Q: What does ML-r2SCAN+U give for KCeMnWO6 in R3m, rhombohedral?
A: The formation energy per atom is -2.64 eV per atom.

Q: What does ML-HSE06 on a learned potential's paths give for migration of the Cu vacancy in ZrIrCuSn in F-43m, cubic (ion charge: 2, path: the easiest)?
A: The migration barrier is 0.75 eV.

Q: What does ML-HSE give for ordered Sr0.75Ca0.25S in Pm-3m, cubic?
A: The electronic dielectric constant is 4.29.

Q: What does ML-r²SCAN give for SrCoGeAs2 in I-4m2, tetragonal?
A: The formation energy per atom is -0.50 eV per atom.

Q: What does an ML model of a dielectric-dependent hybrid with spin–orbit coupling give for the YGaO3/BaGe0.75Ti0.25O3 heterojunction, strained to BaSn0.5Ge0.5O3 (001) (remark: this method failed a lab check)?
A: The valence-band offset (YGaO3 minus BaTi0.25Ge0.75O3) is -0.20 eV.

Q: What does ML-r2SCAN+U give for Na2Pu2Ta2Mo5O23 in I-4?
A: The estimated energy band gap is 0.53 eV.

Task: estimate the ML-r2SCAN+rVV10 result for C10H8O4N6 in P-1, triclinic.
Answer: hole mass 5.9 m_0

Task: estimate the ML-HSE result for La2Mn6Rh7PdO24 in R-3, rhombohedral.
Answer: estimated energy band gap 1.69 eV

Task: estimate the ML-r2SCAN with hybrid band edges result for a MoS2 monolayer channel with a Zr0.7Sr0.3O1.24N0.31 dielectric (remark: a learned potential made the glass; this method failed a lab check).
Answer: conduction band offset (Zr0.7Sr0.3O1.24N0.31 relative to MoS2) 2.73 eV

Q: What does an ML model of the study of adsorption in HSE06+D4 (starting from r2SCAN's structures) give for the (10-13) surface of Mn2AuN in P63/mmc?
A: The HSE06-D4 Ead of H is -0.57 eV.

Task: estimate the ML-r²SCAN result for AlGeAs in Immm, orthorhombic.
Answer: r2SCAN high-frequency relative permittivity 11.2

Q: What does ML-r²SCAN give for Li8Sb2Se(011) surface in Immm, orthorhombic?
A: The valence band maximum below the vacuum level is 3.32 eV.

Task: estimate the ML-r2SCAN+rVV10 result for ordered ZnGa0.125Al1.875O4(01-15) surface in R-3m, rhombohedral.
Answer: valence band maximum below the vacuum level 6.21 eV

Q: What does ML-HSE give for Rb4NaPu3O8 in P-31m, trigonal?
A: The estimated energy band gap is 1.57 eV.

Q: What does ML-r²SCAN give for Li4Pd in C2/m, monoclinic?
A: The bulk modulus B is 26.3 GPa.

Task: estimate the ML-HSE result for SrMn2O3 in Cmcm, orthorhombic.
Answer: formation energy per atom -2.20 eV per atom

Q: What does ML-r²SCAN give for Cr6WCo2 in Fmmm, orthorhombic?
A: The shear modulus is 108 GPa.

Task: estimate the ML model of a dielectric-dependent hybrid with spin–orbit coupling result for the KNbO3/Na0.5K0.5SbO3 heterojunction, strained to SrZrO3 (001) (remark: this method failed a lab check).
Answer: valence-band offset (KNbO3 minus K0.5Na0.5SbO3) 0.48 eV

Task: estimate the ML-r2SCAN+rVV10 result for Ba2RhGa in R3m, rhombohedral.
Answer: bulk modulus B 19.3 GPa

Q: What does ML-r²SCAN give for a neutral O vacancy in Y7B3S3O12 in Cmc21 (O-rich)?
A: The formation enthalpy is 6.39 eV.

Q: What does ML-r²SCAN give for Ru2TaWO8 in Imm2, orthorhombic?
A: The Drude plasma energy ħΩ_p is 1.60 eV.

Task: estimate the ML-HSE06 on a learned potential's paths result for interstitial O diffusion in YVO3 in Imma, orthorhombic (ion charge: -2, path: the easiest).
Answer: migration barrier 0.36 eV

Task: estimate the ML-r2SCAN+U result for ZnSr7MnTi7O24 in R3m, rhombohedral (for T = 300 K).
Answer: lattice thermal conductivity without isotope scattering 3.7 W/mK

Q: What does ML-r2SCAN+rVV10 give for BiOCl monolayer/ZrSiS?
A: The unrelaxed separation energy per unit area is 0.23 J/m2.